Predictions of a model fitted to DFT

ML-r2SCAN+rVV10 gives a-Al₀.₈₁Zr₀.₁₉O₁.₅₉ (remark: a learned potential made the glass) a gravimetric density of 3.72 g/cm³.
ML-r2SCAN on a learned potential's paths predicts that lanthanum diffusion via vacancies in La3 Pd2 Rh1 Sn3 (space group P-62m, No. 189) (path: the easiest) has a migration energy ΔEm of 1.85 eV.
ML-r²SCAN gives the (10-2) facet of Ca1 Ir1 Nd2 (space group P2₁/m, No. 11) an electron work function of 2.68 eV.
ML-r2SCAN+rVV10 with HSE06 band edges gives W (110) in contact with Sn-terminated SrSnO₃ (010) an n-type Schottky barrier of 0.32 eV.